CdBeSe₂ (Pmn2₁, no. 31) by ML-HSE06 hybrid DFT => estimated energy band gap 2.46 eV
Zr₈Ga₃Sn₈Pd₄Pt (I4₁/acd, no. 142) by ML-HSE06 hybrid DFT => estimated energy band gap 0.00 eV